A (1 1 1) slab of Cs2NiH6 [Fm-3m] (from the bulk band edges) was studied in ML-HSE06 hybrid DFT, where its ionization potential equals 5.32 eV.
Within ML-HSE06 hybrid DFT, a (1 0 0) slab of aluminum phosphate [C2/m] (from the bulk band edges) is found to have an ionization potential of 10.51 eV.
Within ML-r2SCAN meta-GGA, a (0 0 1) slab of Ca2Mg2BeO5 [P2_1] (from the bulk band edges) is found to have an ionization potential of 5.30 eV.
A (2 1 1) slab of InVF3 [Pm-3m] (from the bulk band edges) was studied in ML-r2SCAN meta-GGA, where its ionization potential equals 3.90 eV.
Within ML-r2SCAN+rVV10, a (0 0 1) slab of Sc2SSe2 [Immm] (from the bulk band edges) is found to have an ionization potential of 5.93 eV.
A (0 1 0) slab of Rb2PuCl5 [Pnma] (from the bulk band edges) was studied in ML-r2SCAN+rVV10, where its ionization potential equals 4.49 eV.
Within ML-r2SCAN meta-GGA, the (001) surface of Ca2Al2GeO7 [P-421m] (from the bulk band edges) is found to have an ionization potential of 3.97 eV.
A (01-12) slab of ScAl(BO3)2 [R-3] (from the bulk band edges) was studied in ML-HSE06 hybrid DFT, where its ionization potential equals 9.48 eV.
Within ML-r2SCAN meta-GGA, a (0 0 1) slab of BaIn2O4 [Pnma] (from the bulk band edges) is found to have an ionization potential of 5.51 eV.
Within ML-HSE06 hybrid DFT, a (1 1 0) slab of Cd3TeS2 [Cmc2_1] (from the bulk band edges) is found to have an ionization potential of 6.26 eV.
Within ML-HSE06 hybrid DFT, a (1 0 0) slab of SrNi2V2O8 [I4_1cd] (from the bulk band edges) is found to have an ionization potential of 7.99 eV.
Within ML-r2SCAN+rVV10, a (1 0 1) slab of arsenic trisulfide [Pnma] (from the bulk band edges) is found to have an ionization potential of 5.92 eV.
Within ML-HSE06 hybrid DFT, the (211) surface of Mg3W4N8 [I-43m] (from the bulk band edges) is found to have an ionization potential of 4.45 eV.
A (1 1 0) slab of GaPO3S [P1] (from the bulk band edges) was studied in ML-r2SCAN meta-GGA, where its ionization potential equals 8.09 eV.
A (0 1 0) slab of manganese(II) phosphate [Fmm2] (from the bulk band edges) was studied in ML-r2SCAN+U, where its ionization potential equals 6.36 eV.
Within ML-HSE06 hybrid DFT, a (2-1-14) slab of PbTeI6 [P-31c] (from the bulk band edges) is found to have an ionization potential of 6.46 eV.
A (0 1 0) slab of Mn2Y2O7 [C2/m] (from the bulk band edges) was studied in ML-HSE06 hybrid DFT, where its ionization potential equals 5.90 eV.
A (1 0 1) slab of beryllium aluminate [Imma] (from the bulk band edges) was studied in ML-r2SCAN meta-GGA, where its ionization potential equals 6.14 eV.
The (010) surface of Ba2SeS [Pmc21] (from the bulk band edges) was studied in ML-HSE06 hybrid DFT, where its ionization potential equals 4.78 eV.
The (100) surface of CaNb2O6 [P42/mnm] (from the bulk band edges) was studied in ML-r2SCAN meta-GGA, where its ionization potential equals 7.66 eV.
A (2 0 -1) slab of PbBi2O4 [C2/m] (from the bulk band edges) was studied in ML-HSE06 hybrid DFT, where its ionization potential equals 5.17 eV.
The (22-1) surface of NiAu2F8 [P21/c] (from the bulk band edges) was studied in ML-r2SCAN+U, where its ionization potential equals 9.51 eV.
Within ML-r2SCAN meta-GGA, a (0 1 0) slab of ScNbPd2Sb2 [Pmn2_1] (from the bulk band edges) is found to have an ionization potential of 4.14 eV.
A (3 1 0) slab of LuCu7O12 [Im-3] (from the bulk band edges) was studied in ML-HSE06 hybrid DFT, where its ionization potential equals 7.22 eV.
A (1 1 -2) slab of K7NbP14Au [C2] (from the bulk band edges) was studied in ML-HSE06 hybrid DFT, where its ionization potential equals 3.87 eV.
Within ML-r2SCAN+rVV10, a (1 1 2) slab of BaBiSe2F [P4/nmm] (from the bulk band edges) is found to have an ionization potential of 4.81 eV.
Within ML-r2SCAN meta-GGA, the (0001) surface of Na2BaTh2N4 [R-3m] (from the bulk band edges) is found to have an ionization potential of 1.81 eV.
Within ML-HSE06 hybrid DFT, the (2-1-11) surface of CsVWO6 [P31m] (from the bulk band edges) is found to have an ionization potential of 8.44 eV.
Within ML-r2SCAN meta-GGA, a (1 1 0) slab of Ca3Ga2P4 [C2/c] (from the bulk band edges) is found to have an ionization potential of 3.73 eV.
A (21-31) slab of ZrTa(PO4)3 [R3c] (from the bulk band edges) was studied in ML-HSE06 hybrid DFT, where its ionization potential equals 9.87 eV.
Within ML-HSE06 hybrid DFT, a (1 1 -1) slab of Ba3In4Se4O17 [P2/c] (from the bulk band edges) is found to have an ionization potential of 6.66 eV.
Within ML-HSE06 hybrid DFT, a (1 1 0) slab of Ag4As2S7 [C2/c] (from the bulk band edges) is found to have an ionization potential of 6.22 eV.